Within ML-HSE06, the (210) surface plane of MgBeSn2P4 (I-4) (from the bulk band edges) is found to have an ionization potential of 5.6 eV.
The (10-10) surface plane of Rb2Gd2S2Cl2O (P6_3mc) (from the bulk band edges) was studied in ML-r²SCAN+rVV10, where its ionization potential equals 5.0 eV.
The (10-1) surface plane of Y2FeMoO6 (P2_1/c) (from the bulk band edges) was studied in ML-HSE06, where its ionization potential equals 4.5 eV.
Within ML-r²SCAN, the (010) surface plane of InGd(BO3)2 (Pna2_1) (from the bulk band edges) is found to have an ionization potential of 7.7 eV.
Within ML-HSE06, the (11-2) surface of Y3CaO6 (P-1) (from the bulk band edges) is found to have an ionization potential of 6.5 eV.
Within ML-HSE06, the (001) surface plane of Sr2AuGaSe4 (I-42m) (from the bulk band edges) is found to have an ionization potential of 6.0 eV.
The (10-10) surface plane of YBr3 (P6_3/m) (from the bulk band edges) was studied in ML-HSE06, where its ionization potential equals 8.0 eV.
The (0001) surface plane of TlYS2 (R-3m) (from the bulk band edges) was studied in ML-r²SCAN+rVV10, where its ionization potential equals 4.0 eV.
Within ML-HSE06, the (001) surface plane of Ba2CdWO6 (I4/m) (from the bulk band edges) is found to have an ionization potential of 5.0 eV.
Within ML-r²SCAN+rVV10, the (001) surface of SrCaS2 (P4/nmm) (from the bulk band edges) is found to have an ionization potential of 4.8 eV.
The (211) surface plane of NaUO2(BO3) (Pbcm) (from the bulk band edges) was studied in ML-r²SCAN, where its ionization potential equals 7.0 eV.
Within ML-r²SCAN, the (021) surface plane of HfSnTe4 (Cmc2_1) (from the bulk band edges) is found to have an ionization potential of 4.8 eV.
The (100) surface plane of Ca2VN3 (C2/c) (from the bulk band edges) was studied in ML-HSE06, where its ionization potential equals 3.0 eV.
The (101) surface plane of Cu2MgTiTe4 (I-42m) (from the bulk band edges) was studied in ML-r²SCAN+rVV10, where its ionization potential equals 5.2 eV.
The (0001) surface plane of Sr3SnO (R-3m) (from the bulk band edges) was studied in ML-r²SCAN+U, where its ionization potential equals 3.0 eV.
Within ML-HSE06, the (001) surface plane of RbGeS2 (Pnma) (from the bulk band edges) is found to have an ionization potential of 5.1 eV.
The (02-21) surface of SrZn(GeO3)2 (R-3) (from the bulk band edges) was studied in ML-r²SCAN, where its ionization potential equals 7.3 eV.
Within ML-HSE06, the (110) surface plane of Ga2VMoO6 (C2/c) (from the bulk band edges) is found to have an ionization potential of 5.8 eV.
The (001) surface of CuVO3 (P-1) (from the bulk band edges) was studied in ML-r²SCAN+U, where its ionization potential equals 5.8 eV.
The (10-1) surface plane of RhTa3O9 (P2_1/m) (from the bulk band edges) was studied in ML-HSE06, where its ionization potential equals 7.2 eV.
The (131) surface plane of Ba6Te3SeS2 (C2/m) (from the bulk band edges) was studied in ML-r²SCAN+rVV10, where its ionization potential equals 4.4 eV.
The (10-1) surface plane of Rb2YAg3SnCl12 (C2/m) (from the bulk band edges) was studied in ML-r²SCAN+rVV10, where its ionization potential equals 6.3 eV.
Within ML-r²SCAN, the (0001) surface plane of Ca5ZnO6 (R3) (from the bulk band edges) is found to have an ionization potential of 5.0 eV.
Within ML-HSE06, the (10-12) surface plane of ZnInAlSe4 (P3_112) (from the bulk band edges) is found to have an ionization potential of 6.8 eV.